A fitted model's guesses (not calculations).

## trigonal barium aluminum silicate (BaAl₂Si₂O₈) (P3̄)
ML-r²SCAN+rVV10 results
hole effective mass m_p*: 8.3 m_e

## Pnnm CuSe2(010) on Pnma Cd2GeAs4(100)
ML-r²SCAN+rVV10 with HSE06 band edges results
remark: this method failed a lab check
n-type Schottky barrier height: 0.65 eV

## orthorhombic Sc₆Pd₅Zn (Cmmm)
ML-r2SCAN results
average linear thermal expansivity at T = 300 K: 12.8 ppm/K

## (012) orthorhombic PtRh₃ surface (Pmmm)
ML-r2SCAN results
vacuum work function: 5.14 eV

## ruthenium dioxide (110) contact to gallium selenide monolayer
ML-r²SCAN+rVV10 results
work of separation without relaxation: 0.35 J/m^2

## TaFeNi4 (P3m1)
ML-r2SCAN results
incompressibility: 220 GPa

## AlAs₁₋ₓPₓ (x = 0.1875)/GaAs₁₋ₓSbₓ (x = 0.0625) heterojunction grown on GaAs(001)
ML-HSE06 + SOC results
remark: this method failed a lab check
conduction band step from the first layer to the second layer: -0.04 eV

## β-Ba₂TiO₄(001)/rhombohedral molybdenum disulfide (0001) heterointerface
ML-r²SCAN+rVV10 with HSE06 band edges results
valence band step from the substrate to the film: -0.04 eV

## PrIn2Ge (P4/mmm), (001) surface
ML-r2SCAN results
vacuum work function: 4.05 eV

## orthorhombic Rb₂Na₇Ga₄SeO₃ (Cmcm)
ML-r2SCAN results
formation energy from the elements: -1.01 eV per atom

## cubic barium fluoride (110)/orthorhombic Ag₂GeS₃(100) heterointerface
ML-r²SCAN+rVV10 with HSE06 band edges results
valence band step from the substrate to the film: -3.24 eV

## In₀.₃₁₂₅Ga₀.₆₈₇₅As₀.₃₇₅Sb₀.₆₂₅/InₓGa₁₋ₓSb (x = 0.125) heterojunction grown on GaSb(110)
ML-HSE06 + SOC results
remark: this method failed a lab check
conduction band step from the first layer to the second layer: 0.44 eV

## tetragonal Ca₅SeO₄ (I4/mmm)
ML-r2SCAN results
formation energy from the elements: -2.99 eV per atom

## (001) orthorhombic Rb₃MoN₃ surface (Cmcm)
ML-r²SCAN+rVV10 results
γ_surf: 0.50 J/m^2

## amorphous As₅Ga₁₂Se₈Si₉Te₆₆
ML-r²SCAN+D3 results
remark: a learned potential made the glass
formation energy E_f: -0.07 eV per atom

## rhombohedral RbCrGeSe₂S₂ (R3)
ML-r2SCAN results
modulus of rigidity (G): 15.6 GPa

## two-layer Pt₂TeS₂
ML-r²SCAN+rVV10 results
remark: this method failed a lab check
work of separation W_sep: 0.459 J/m^2

## triclinic C₇H₁₄ClN₁₀O₆Sm (P1̄)
ML-r2SCAN results
formation energy from the elements: -0.60 eV per atom

## FeAsO3 (P-421m)
ML-r²SCAN, without spin-orbit coupling, averaged at 300 K, over all directions results
average effective mass of holes: 3.6 m_e

## yttrium monoselenide on an aluminum antimonide (001) substrate
ML-r²SCAN with HSE06 band edges results
remark: this method failed a lab check
n-type Schottky barrier height: 1.17 eV

## BaZrₓTi₁₋ₓO₃ (x = 0.75)/SrZrₓHf₁₋ₓO₃ (x = 0.75) heterojunction grown on PbHfO₃(001)
an ML model of a dielectric-dependent hybrid + SOC results
remark: this method failed a lab check
conduction band step from the first layer to the second layer: 1.38 eV

## MgV2Rh3 (P4/mmm)
ML-r2SCAN results
formation energy from the elements: -0.45 eV per atom

## monoclinic B₁₃H₁₄ClN (P2₁)
ML-HSE06 results
estimated band-gap energy: 5.28 eV

## bilayer HfNI (space group 59)
ML-r²SCAN+rVV10 results
remark: this method failed a lab check
work of separation W_sep: 0.277 J/m^2

## calcium stannate/lead zirconate heterojunction grown on PrScO₃(001)
an ML model of a dielectric-dependent hybrid + SOC results
remark: this method failed a lab check
valence band step from the second layer to the first layer: -1.55 eV

## tetragonal Hf₂CoMo (P4/mmm)
ML-r2SCAN results
plasma energy ħω_p: 4.46 eV

## amorphous Si₀.₈₁Zr₀.₁₁Mg₀.₀₈OxNy (N/(N+O) = 0.5)
ML-r2SCAN results
remark: a learned potential made the glass
dielectric constant κ (static): 8.4

## cubic lithium sulfide (110) on a tetragonal copper gallium sulfide (110) substrate
ML-r²SCAN+rVV10 results
remark: this method failed a lab check
W_sep: 1.04 J/m^2

## Ba0.5Ca0.5TiO3/SrZr0.25Ti0.75O3 on SrTiO3(001)
an ML model of a dielectric-dependent hybrid + SOC results
remark: this method failed a lab check
valence band step from the second layer to the first layer: 0.28 eV

## monoclinic FeZrBr₆ (C2/c)
ML-HSE06 results
high-frequency relative permittivity: 3.96

## amorphous ZrO₂-BaO-HfO₂-SiO₂ (15 mol% BaO, 8 mol% HfO₂ and 6 mol% SiO₂, balance ZrO₂)
ML-r²SCAN+rVV10 results
remark: a learned potential made the glass
Young's modulus (Y): 108 GPa

## (321) cubic LiHoPd₆O₈ surface (Pm3̄)
ML-r²SCAN+rVV10 results
γ_surf: 1.75 J/m^2